Surrogate-model predictions

| Compound | Space group | Case | Theory | E_bind ((Hf_{O}-Lu_{Hf})′′′ formed from Hf_{O}′′ + Lu_{Hf}′, > 0 is attractive) [eV] |
|---|---|---|---|---|
| monoclinic HfO2 | P21/c | Hf on O's site next to Lu on Hf's site | estimated hybrid DFT (HSE06) | -0.12 |